Formula  Symmetry  System  Theory  Remark  Result
BaCaIn4Be2O10  P21, no. 4  -  ML-r2SCAN meta-GGA  -  shear modulus 66 GPa
TaB/Ga2AsP(110) interface  -  -  ML-r2SCAN meta-GGA  -  interface energy 1.78 J/m²
Sc3Mg3Pt2  P-62m  -  ML-r2SCAN meta-GGA  -  estimated band gap 0.00 eV
Os6SbGe  P-6m2  (0001) surface  an ML model of the study of adsorption in HSE06+D4 (starting from r2SCAN's structures)  -  adsorption energy of OH by HSE06+D4 -0.13 eV
ZrMn2Cd  Fm-3m, no. 225  (110) facet  ML-RPBE  -  adsorption energy of CO by RPBE -1.80 eV
F-43m AlP(110) on P42/mnm SnO2(100), fit 3  -  -  ML-r2SCAN+rVV10  this method failed a lab check  work of separation 1.59 J/m²
In0.25Ga0.75As0.6875Sb0.3125/GaAs0.6875P0.3125 on InP(001)  -  -  ML-HSE06 + SOC  this method failed a lab check  electron barrier from the first layer into the second 0.17 eV
Sc2VO3(AsO4)  Cm, no. 8  -  ML-r2SCAN+U  -  bulk modulus 132 GPa